At the ML-r2SCAN+rVV10 level, amorphous Zn73Si16N11 oxide (remark: a learned potential made the glass) shows a formation energy per atom of -1.9 eV atom⁻¹. According to ML-r²SCAN, Co3Hf in contact with HfO2, with 4.5 O/nm² at the interface (remark: a learned potential made the glass) has a W_sep (unrelaxed) of 3.7 J/m2. According to ML-r2SCAN+rVV10, Br2CsSe in C2, monoclinic has an electron effective mass m* of 1.3 m₀. According to an ML model of an optimally tuned hybrid with spin-orbit coupling, FGeKO3Zn in P-6c2, hexagonal has an estimated energy band gap of 6.8 eV. According to ML-r2SCAN+rVV10 with HSE06 band edges, a monoclinic Nb2Se (001) contact to orthorhombic Te2SO7 (110) (remark: this method failed a lab check) has an n-type SBH of 1.8 eV. At the ML-r2SCAN with HSE06's shift level, a-Hf0.4Al0.29Zr0.15Si0.16Ox (remark: a learned potential made the glass; this method failed a lab check) shows an estimated Tauc gap energy E_T of 5.6 eV. According to ML-r2SCAN+rVV10, amorphous yttrium indium gallium oxide (In/(Y+In+Ga) = 0.27, Ga/(Y+In+Ga) = 0.19) (remark: a learned potential made the glass) has a formation energy per atom of -2.9 eV atom⁻¹. According to ML-r²SCAN, a (11-20) slab of Ag4Ga3Mg5Y26 in R-3m, rhombohedral has a vacuum work function of 3.1 eV. According to ML-r2SCAN+rVV10 with HSE06 band edges, MoSe2 monolayer in contact with RhTe2 (remark: this method failed a lab check) has an n-type SBH of 1.0 eV. At the ML-r²SCAN level, Cu2LiP2Sm in P-3m1, trigonal (remark: 4f levels left out) shows an estimated energy band gap of 0.0 eV. According to ML-HSE06, F7SeV3 in C2/c, monoclinic has an estimated energy band gap of 2.4 eV. At the ML-r²SCAN level, GaNbRh2 in I4/mmm, tetragonal shows a compression modulus of 233 GPa. According to ML-r2SCAN+rVV10, a (100) slab of MoO4Ta in P-1, triclinic has an E_surf of 1.5 J/m2. According to ML-r²SCAN, largely disordered HfIr in contact with HfO2 (remark: a learned potential made the glass) has a W_sep (unrelaxed) of 4.3 J/m2. According to ML-HSE06, Mn substituting for Al (MnAl) in ABW-type AlO4RbSi (remark: further charges may be stable) has an E(-/0) - E_VBM of 3.2 eV. At the ML-r2SCAN with HSE06 band edges level, Na substituting for Ba (NaBa) in BaF10Zr2 in C2/c, monoclinic (remark: further charges may be stable) shows an E(0/+) - E_VBM of 1.3 eV. At the ML-r2SCANh level, F3Lu in P21/m, monoclinic (remark: without LO-TO splitting) shows a top zone-centre optical mode of 504 cm^-1. At the ML-r2SCAN+rVV10 level, CaSe2 in Pa-3, cubic shows an electron effective mass m* of 1.8 m₀. According to ML-r²SCAN, a neutral Ge vacancy (VGe) in Ge4P6Ra3 in P21/m, monoclinic (μ_Ge at the Ge-rich limit) has an E_f of 1.4 eV. At the ML-r2SCAN+rVV10 level, MgSe2Zn in Cm, monoclinic (absolute temperature 300 K) shows an isotopically pure lattice thermal conductivity of 12 W/(m K). At the ML-r²SCAN level, ScY2Ni in I4/mmm shows a ρ(300 K) of 81 uOhm cm. According to ML-r2SCAN+rVV10, Sr2Te3Zn in Pnma, orthorhombic (temperature: 300) has a direction-averaged phonon thermal conductivity of the isotopically pure crystal at 300 K from the Boltzmann transport equation with r2SCAN of 1.0 W/(m K). At the ML-r2SCAN+rVV10 level, GaTe4V2 in Pnma, orthorhombic (remark: without LO-TO splitting) shows a top zone-centre optical mode of 256 cm^-1. According to ML-r²SCAN, C17H14CuN5S in P-1, triclinic has a r2SCAN electronic dielectric constant of 3.4.